Machine-learning estimates for real and hypothetical materials.

At the ML-r2SCAN+rVV10 with HSE06 band edges level, cubic Nb(110) deposited on orthorhombic YScO₃(001), coincidence cell 2 (remark: this method failed a lab check) shows an n-type barrier height of 2.1 eV.